Machine-learning estimates, not calculations

Compound	Functional	Interfacial work of separation [J/m^2]
hexagonal TiB2(0001)/trigonal IrGe4(0001)	estimated r2SCAN+rVV10	4.5
orthorhombic W2C(010)/orthorhombic V6Si5(010)	estimated r2SCAN+rVV10	4.8